Estimated by a model fitted to DFT

1. cubic YIr2(100) deposited on orthorhombic GeSe(001): ML-r²SCAN+rVV10 (remark: this method failed a lab check: work of separation) work of separation 2.4 J/m²
2. orthorhombic ScGe(010) deposited on tetragonal CuInSe2(110): ML-r²SCAN+rVV10 (remark: this method failed a lab check: work of separation) work of separation 1.4 J/m²
3. Im-3m W(110) on Fm-3m HoN(100): ML-r²SCAN+rVV10 (remark: this method failed a lab check: work of separation) work of separation 2.6 J/m²
4. R-3m Ti8C5(0001) on Pm-3m Ti3AlN(111): ML-r²SCAN+rVV10 work of separation 5.9 J/m²
5. C2/m TiO(20-1) on P63/mmc Tc(10-10): ML-r²SCAN+rVV10 work of separation 3.4 J/m²
6. tetragonal Zr2Si(001) deposited on hexagonal NbN(10-12): ML-r²SCAN+rVV10 work of separation 4.8 J/m²
7. tetragonal Sn(101) deposited on cubic ScAl3(110): ML-r²SCAN+rVV10 work of separation 1.9 J/m²
8. I4/mmm Pt2Si(101) on R-3 CrI3(0001): ML-r²SCAN+rVV10 (remark: this method failed a lab check: work of separation) work of separation 0.9 J/m²
9. CsCl-type PrCd(100) deposited on cubic HoTe(100): ML-r²SCAN+rVV10 work of separation 1.3 J/m²
10. Pm-3m ZrRu(110) on Pnma TiSi(110): ML-r²SCAN+rVV10 work of separation 3.3 J/m²
11. Pm-3m Ni3Si(111) on Cmcm Ca3VN3(010): ML-r²SCAN+rVV10 (remark: this method failed a lab check: work of separation) work of separation 1.4 J/m²
12. monoclinic Ta2Se3(10-1) deposited on hcp Os(0001): ML-r²SCAN+rVV10 work of separation 1.6 J/m²
13. B2 HoMg(100) deposited on cubic MgPd(111): ML-r²SCAN+rVV10 work of separation 3 J/m²
14. hexagonal Dy(10-10) deposited on orthorhombic BaAg2(011): ML-r²SCAN+rVV10 work of separation 1.4 J/m²
15. Pnma Ru2Si(001) on Fdd2 Au2O3(010): ML-r²SCAN+rVV10 (remark: this method failed a lab check: work of separation) work of separation 3.6 J/m²
16. Pm-3m FeCo(110) on P63/mmc Os(10-11): ML-r²SCAN+rVV10 work of separation 5.4 J/m²